In7La2Te (P-4m2)
functional: ML-r²SCAN
lowest plasmon excitation energy: 11 eV

Pt5CuZn6 (Cmmm)
functional: ML-r²SCAN
lowest plasmon excitation energy: 16 eV

AsB6N4 (P-3)
functional: ML-r²SCAN
lowest plasmon excitation energy: 3 eV

P2Pt6Sr (Pa-3)
functional: ML-r²SCAN
lowest plasmon excitation energy: 17 eV